A fitted model's guesses for known or invented materials:

Mg1 Te1 [F-43m], Si interstitial | an ML model of the study of a defect (r2SCAN+rVV10, against HSE06's band edges) (remark: further charges may be stable) | formation energy of the defect with the Fermi level at mid-gap, under growth conditions that favour it 3.3 eV
Fe3Cu3Ag3Au [P4/nmm] | ML-r2SCAN, quasi-harmonic to first order | r²SCAN orientation-averaged coefficient of linear thermal expansion at 300 K 17 ppm/K
F1 W1(001) surface [Pnma] | ML-r2SCAN | workfunction 5.0 eV
Co1 Cs2 O3(041) surface [Cmce] | ML-r2SCAN | valence band maximum below the vacuum level 3.1 eV
K2 Mo2 O7 [P2_1/c] | ML-HSE06 | ε∞ 3.3
NiSi2(111)/1L-PtTe2 contact | ML-r2SCAN+rVV10 | energy per unit area to separate the interface into unrelaxed slabs 0.8 J/m^2
amorphous Hf45Al28Mg23Nb4 oxide | ML-r2SCAN with HSE06's shift (remark: a learned potential made the glass; this method failed a lab check) | estimated band gap energy by the Tauc method 4.9 eV
orthorhombic Sr2In2O5(100) grown on rhombohedral B6As(0001), coincidence cell 2 | ML-r2SCAN+rVV10 with HSE06 band edges | barrier height for holes going from the film to the substrate 0.2 eV
K6 O18 Te4 U1 [C2/c] | ML-HSE06 | estimated energy band gap 3.6 eV
Hf2Pd on CdZnTe2(001) | ML-r2SCAN | interface energy per unit area 0.4 J/m^2
Au1 Hf1 Na1 O3 [Pmma] | ML-DD-r2SCANH with spin-orbit coupling | estimated energy band gap 3.7 eV
As1 Ba1 Bi1 O6 [P-31c], O vacancy defect | ML-DD-RSH-CAM (remark: further charges may be stable) | E(+1/0) - E_VBM 3.1 eV
Al4 N1 P3 [P-43m] | ML-r2SCAN | static k value 10
tetragonal TiAl3(112)/tetragonal InGaSb2(001) [zincblende (100)] interface | ML-r2SCAN+rVV10 with HSE06 band edges (remark: this method failed a lab check) | n-SBH 0.1 eV
a-Sc0.5Ti0.5O1.339N0.274 | ML-r2SCAN+rVV10 (remark: a learned potential made the glass) | elastic modulus (E) 142 GPa
Ta2AlC on ZnO(10-10) | ML-r2SCAN with HSE06 band edges (remark: this method failed a lab check) | n-SBH -0.2 eV
Cs2Ba2SbP [Cmm2], Al on Sb's site | ML-r2SCAN with HSE06 band edges (remark: further charges may be stable) | E(+1/0) - E_VBM 0.5 eV
Hf1 Ir2(311) surface [Cmmm] | ML-r2SCAN | surface energy per unit area 2.6 J/m^2
SrC5N4H5Cl3 [P2_1/c] | ML-r2SCAN+rVV10 | shear modulus μ 10 GPa
Mg1 Se4 Zr2 [P2/m] | ML-r2SCAN | shear modulus μ 38 GPa
In2 S3 [I4_1/amd], S-site Cl | ML-r2SCAN with HSE06 band edges (remark: further charges may be stable) | E(+1/0) - E_VBM 1.8 eV
Co5 Mn1(0001) surface [P-62m] | ML-BEEF-vdW, on RPBE's structures | E_ads of HCOO (BEEF-vdW) -1.5 eV
Mo1 O6 Zn3 [Pnma] | ML-r2SCAN | E_form -1.8 eV/atom
face-centered cubic Pd(211) surface | ML-r2SCAN | workfunction 4.9 eV
a-Ge18As18S44Se20 | ML-r2SCAN with HSE06's shift (remark: a learned potential made the glass; this method failed a lab check) | estimated band gap energy by the Tauc method 2.1 eV
TiPt3 on BAs(110) | ML-r2SCAN | interface energy per unit area 1.3 J/m^2
P-3m1 AgScSe2(10-12) on P6/mmm VB2(10-11) | ML-r2SCAN+rVV10 (remark: this method failed a lab check) | work of separation W_sep 1.3 J/m^2
F11 Na2 O1 S1 Ta1 [P-1] | ML-r2SCAN | effective mass of a hole (m*h) 43 mₑ
H9 Ir2 Li3 [P6_3/mmc], H-site C, optimal growth conditions for forming the defect | ML-r2SCAN with HSE06 band edges (remark: further charges may be stable) | defect formation energy at mid-gap 2.3 eV
I41/amd HfSiO4(100) on P63mc ZnO(0001)A | ML-r2SCAN+rVV10 with HSE06 band edges | barrier height for holes going from the film to the substrate -1.3 eV
Ca3 Co8 Nb1 [R3m] | ML-r2SCAN | plasma energy 2.8 eV
PtSn on BeTe(110) | ML-r2SCAN | interface energy per unit area 1.0 J/m^2